Formula & Space group & Theory & Resistivity–mean free path product (ρλ) [×10⁻¹⁶ Ω m²] \\
\hline
Ba₃GdMnS₆ & R3̄c & ML-r2SCAN+rVV10 & 91 \\
CuPt$_{3}$Ge$_{4}$ & Pm & ML-r²SCAN & 18.4 \\